Estimated by a model fitted to DFT

Q: What does surrogate r²SCAN+rVV10 give for the Fm-3m TiN (100)/P4/mmm FeNi (001) interface?
A: The ideal work of separation is 3.02 J m⁻².

Task: estimate the surrogate r²SCAN+rVV10 result for I4/mmm WSi2(110) on Fm-3m NbN(100).
Answer: ideal work of separation 2.79 J m⁻²

Q: What does surrogate r²SCAN+rVV10 give for the Pm-3m HoRh (111)/R-3m MgB9N (0001) interface (remark: this method failed a lab check: work of separation)?
A: The ideal work of separation is 3.17 J m⁻².

Q: What does surrogate r²SCAN+rVV10 give for the Pnma NaMgF3 (001)/Pnma LaGaO3 (100) interface?
A: The ideal work of separation is 2.05 J m⁻².

Task: estimate the surrogate r²SCAN+rVV10 result for the P6/mmm LaGa2 (0001)/P63/mmc Hf2S (0001) interface.
Answer: ideal work of separation 3.19 J m⁻²

Q: What does surrogate r²SCAN+rVV10 give for the Fm-3m Cu (100)/I-43d Bi4Si3O12 (110) interface (remark: this method failed a lab check: work of separation)?
A: The ideal work of separation is 0.91 J m⁻².

Q: What does surrogate r²SCAN+rVV10 give for the Fm-3m LaBi (100)/P4/mmm NbIr (100) interface?
A: The ideal work of separation is 2.55 J m⁻².

Task: estimate the surrogate r²SCAN+rVV10 result for the Fm-3m Rh2P (111)/Cc Ga2Se3 (010) interface (remark: this method failed a lab check: work of separation).
Answer: ideal work of separation 1.23 J m⁻²

Q: What does surrogate r²SCAN+rVV10 give for the P4/nmm LaCuOSe (100)/Fm-3m PbS (100) interface?
A: The ideal work of separation is 0.66 J m⁻².

Task: estimate the surrogate r²SCAN+rVV10 result for the P4/mmm FePd (101)/R-3m Ba2PCl (10-14) interface (remark: this method failed a lab check: work of separation).
Answer: ideal work of separation 1.41 J m⁻²

Task: estimate the surrogate r²SCAN+rVV10 result for Pm-3m ScAl3(100) on Fm-3m NbN(100).
Answer: ideal work of separation 1.97 J m⁻²

Task: estimate the surrogate r²SCAN+rVV10 result for the Fm-3m Au (100)/P63/mmc Zr (10-11) interface.
Answer: ideal work of separation 3.98 J m⁻²

Task: estimate the surrogate r²SCAN+rVV10 result for Fm-3m Pb(111) on Pbam PbZrO3(011) (remark: this method failed a lab check: work of separation).
Answer: ideal work of separation 0.54 J m⁻²

Task: estimate the surrogate r²SCAN+rVV10 result for the Cmcm BaZnOS (010)/Fd-3m ZnCr2O4 (100) interface.
Answer: ideal work of separation 0.93 J m⁻²

Q: What does surrogate r²SCAN+rVV10 give for the Pm-3m PrCd (100)/R-3m NaYS2 (10-11) interface (remark: this method failed a lab check: work of separation)?
A: The ideal work of separation is 1.25 J m⁻².

Task: estimate the surrogate r²SCAN+rVV10 result for Pnnm Ti2Se(110) on P-3m1 Nd2O3(0001) (remark: this method failed a lab check: work of separation).
Answer: ideal work of separation 1.85 J m⁻²